ML estimates for real and hypothetical materials:

compound & space group & functional & electronic contribution to the dielectric constant \\
\hline
orthorhombic CaKO9P3 & Pnma & ML-HSE06 & 2.27 \\
ZnAu2O4 & P-42m & ML-HSE06 & 5.30 \\
Y2NiRuO6 & P21/c & ML-r2SCAN+U and HSE06 & 5.21 \\
monoclinic GeS3Tl2 & P2/c & ML-HSE06 & 6.54 \\